ML-HSE predicts that amorphous Al53Ge38Y9 oxide (remark: a learned potential made the glass) has a predicted gap with tail states of 4.9 eV.